{"compound": "O₆Sr₂VY", "space_group": "C2/m, no. 12", "system": "Va(V)⁰, V-rich chemical potentials", "method": "ML-r²SCAN", "formation energy [eV]": 14.0}
{"compound": "O₈Sr₆Zr", "space_group": "Fm3̄m, no. 225", "system": "V(Sr)⁰, Sr-rich chemical potentials", "method": "ML-r²SCAN", "formation energy [eV]": 8.6}
{"compound": "Co₃Ir", "space_group": "P6₃/mmc, no. 194", "system": "V(Co)⁰, Co-rich chemical potentials", "method": "ML-r²SCAN", "formation energy [eV]": 1.5}
{"compound": "MoO₆Ra₃", "space_group": "R3, no. 146", "system": "V(Mo)⁰, Mo-rich chemical potentials", "method": "ML-r²SCAN", "formation energy [eV]": 13.7}
{"compound": "LaO₁₁P₃Sr₂", "space_group": "Immm, no. 71", "system": "V(P)⁰, P-rich chemical potentials", "method": "ML-r²SCAN", "formation energy [eV]": 11.7}
{"compound": "Cr₁₂O₂₄Ti₇", "space_group": "P1̄, no. 2", "system": "V(O)⁰, O-rich chemical potentials", "method": "ML-r²SCAN", "formation energy [eV]": 5.2}
{"compound": "N₃Os₆Ru₂SeW₆", "space_group": "R3m, no. 160", "system": "V(Ru)⁰, Ru-rich chemical potentials", "method": "ML-r²SCAN", "formation energy [eV]": 2.7}
{"compound": "HfIn₂Pd₂", "space_group": "P3̄m1, no. 164", "system": "V(Hf)⁰, Hf-rich chemical potentials", "method": "ML-r²SCAN", "formation energy [eV]": 2.6}
{"compound": "GaTe₃Y₄", "space_group": "P2/c, no. 13", "system": "V(Te)⁰, Te-rich chemical potentials", "method": "ML-r²SCAN+rVV10", "formation energy [eV]": 4.4}
{"compound": "AsF₄Na", "space_group": "P2₁/c, no. 14", "system": "V(Na)⁰, Na-rich chemical potentials", "method": "ML-r²SCAN", "formation energy [eV]": 6.0}
{"compound": "B₂HfO₅", "space_group": "C2/c, no. 15", "system": "V(B)⁰, B-rich chemical potentials", "method": "ML-r²SCAN", "formation energy [eV]": 9.6}
{"compound": "Ba3Zn2P4", "space_group": "C2/m", "system": "neutral Ba vacancy, Ba-rich", "method": "ML-r²SCAN+rVV10", "formation energy [eV]": 3.8}
{"compound": "AgLa₅Te₄", "space_group": "I4/m, no. 87", "system": "V(Ag)⁰, Ag-rich chemical potentials", "method": "ML-r²SCAN+rVV10", "formation energy [eV]": 0.8}
{"compound": "Hf₃MnScTe₅", "space_group": "Cm, no. 8", "system": "V(Te)⁰, Te-rich chemical potentials", "method": "ML-r²SCAN", "formation energy [eV]": 3.3}
{"compound": "Ca2MgAl2", "space_group": "Immm", "system": "neutral Mg vacancy, Mg-rich", "method": "ML-r²SCAN", "formation energy [eV]": 1.2}
{"compound": "As₂SiTe₄", "space_group": "R3̄m, no. 166", "system": "V(Si)⁰, Si-rich chemical potentials", "method": "ML-r²SCAN+rVV10", "formation energy [eV]": -0.4}